# ML estimates

ML-r2SCAN+rVV10 with HSE06 band edges run on 1L-MoTe2 on a graphite electrode (remark: this method failed a lab check) finished: n-type Schottky barrier = 0.85 eV